Wherever a method is named below, the value is a machine-learned estimate of what it would give, not a calculation or measurement. Some random noise has been added.

Going by ML-estimated r2SCAN+rVV10, the interfacial work of separation for TiO2 (101) (rutile structure) coated with Co (0001), with 0.47 ML of Cl at the boundary (remark: this method failed a lab check: a work of adhesion's change between two substrates) should be about 0.4 J/m^2.
For the interfacial work of separation (both surfaces relaxed, impurity retained by the one that binds it more strongly) for an interface holding an amount of B equivalent to 1/3 ML between Re (0001) and MoC (10-10) (tungsten carbide structure) (remark: this method has passed no lab check, and failed one on pairs that react), the ML-estimated r2SCAN+rVV10 value is 4.73 J/m^2.
ML-estimated DFT-HSE06 puts the binding energy (positive if they attract) (between neutral defects) for a defect pair of a Sn substitutional on Al and a missing Al atom in zinc-blende AlAs at 2.07 eV.
In ML-estimated DFT-r2SCAN, the bulk-to-interface segregation energy associated with interstitial Zr placed at the Mo3Si-on-Ge (110) interface (remark: an idealized interface) is -3.2 eV.
Applied to an extra S atom between lattice sites at the buried interface of Hf5Ga3-covered SiGe (110) (remark: an idealized interface), ML-estimated DFT-r2SCAN gives the segregation energy per dopant atom as -2.41 eV.
The segregation energy (negative when the best interface site is more stable than a site inside the semiconductor) obtained with ML-estimated DFT-r2SCAN for the Y2In/SiGe (001) interface with a single Na interstitial (remark: an idealized interface) is -0.57 eV.
The ML-estimated DFT-r2SCAN value of the best-site segregation energy (interface minus semiconductor interior) for one vanadium atom in an interstitial position where Y3Si5 meets SiGe (110) (remark: an idealized interface) is about -2.3 eV.
The dopant segregation energy (best interface site relative to the semiconductor interior, negative if the interface is preferred) obtained with ML-estimated DFT-r2SCAN for one Mn atom in an interstitial position sitting between the In film and the Ge (111) surface (remark: an idealized interface) is about -2.3 eV.
For the binding energy (positive if they attract) (between neutral defects) of Co replacing Al adjacent to a Hf interstitial in zinc-blende AlAs (F-43m, cubic), ML-estimated DFT-HSE06 yields about 2.1 eV.
Going by ML-estimated DFT-HSE06, the association energy for neutral pair from neutral constituents (positive = bound) for the C–Cr complex (C_Ge–Crᵢ) in diamond-cubic Ge (#227) should be 1.7 eV.
In the ML-estimated DFT-HSE06 description of a H–Fe defect pair (H_{Ge}–Feᵢ) in zinc-blende SiGe (F4̄3m, #216, an ordered alloy), the E_b (neutral pair from neutral constituents, positive means attraction) is 3.5 eV.
Within ML-estimated DFT-HSE06, the interstitial trapping energy for Ge containing an extra vanadium atom between lattice sites attached to a vacancy whose nearest neighbours include three Ga (remark: all defects neutral) comes to 2.5 eV.
Going by ML-estimated DFT-HSE06, the binding energy (positive if they attract) (between neutral defects) for O on Ge's site next to interstitial B in zinc-blende SiGe (F-43m, an ordered alloy) should be 3.9 eV.
Method: ML-estimated DFT-HSE06; property: E_bind for neutral defects (positive if bound); structure: the Ag–vacancy complex (Ag_i–V_Hf) in monoclinic hafnium zirconate (HfZrO4) (#7, long-range-ordered alloy); value: about 8.8 eV.
In this work, the solute segregation energy (energy with the dopant at its preferred interface site less that with it in the semiconductor) for substitutional Be on the Si site at the Hf2La2O7/Si (001) interface (remark: an idealized interface; a learned potential made the glass) at the ML-estimated DFT-r2SCAN level is -0.7 eV.
In the ML-estimated DFT-r2SCAN description of the CoSi (FeSi type)/Ge (111) interface with interstitial Zn (remark: an idealized interface), the segregation energy is -1.48 eV.
For the (Li_Ga + Ta_In) complex in InGaZnO₄ (P2/m, an ordered alloy), the binding energy (positive if they attract) (between neutral defects) expected from ML-estimated DFT-HSE06 is 3.99 eV.
